Neural-network predictions for known or invented materials

Task: estimate the ML-r²SCAN result for V₃Cr₂Mn [P4/mmm].
Answer: plasma frequency 4.87 eV

Q: What does ML-r²SCAN+rVV10 give for Cd₂Ge₁₅CO₉F₁₀ [P1̄]?
A: The hole mass is 2.62 m_e.